Q: What does ML-r²SCAN+rVV10 with HSE06 band edges give for barium titanate (100) [P4mm] covered by zinc oxide (0001)B [P6₃mc]?
A: The Ev(ZnO) - Ev(BaTiO₃) is -0.1 eV.

Q: What does ML-r²SCAN+D3 give for glassy As₂₇Se₅₈Si₁₅ (remark: a learned potential made the glass)?
A: The energy of formation per atom is -0.2 eV/atom.

Q: What does ML-HSE06 give for CaZn₁₅Si₈O₄₀ (space group P1)?
A: The estimated band-gap energy is 4.4 eV.

Q: What does ML-r²SCAN give for AcBO3 (space group P21/m)?
A: The bulk modulus B0 is 100 GPa.

Task: estimate the ML-HSE06 result for C₆H₆AlClO₂ (space group P1̄).
Answer: estimated band-gap energy 4.9 eV

Q: What does ML-r²SCAN+rVV10 with HSE06 band edges give for N on Ge's site in GeSe2 (space group I-42d) (remark: further charges may be stable)?
A: The (1+/0) thermodynamic transition level above the valence band edge is 0.7 eV.

Q: What does ML-r²SCAN give for Fe5Rh4Al (space group Amm2)?
A: The resistivity ρ at 300 K is 12 micro-ohm cm.

Q: What does ML-HSE06 give for Ag2FeTlO4 (space group P-3m1)?
A: The estimated band-gap energy is 1.4 eV.